crystalline SrW/amorphous ZrO2 was studied in ML-DFT-r2SCAN (remark: a learned potential made the glass), where its unrelaxed work of adhesion equals 3.21 J m-2.
A substitutional La impurity at the Sr site in cubic SrS (Fm-3m) was studied in an ML model of the study of a defect (r2SCAN+rVV10, against HSE06's band edges) (remark: further charges may be stable), where its defect formation enthalpy at mid-gap E_F under the growth conditions most favourable to the defect equals -1.10 eV.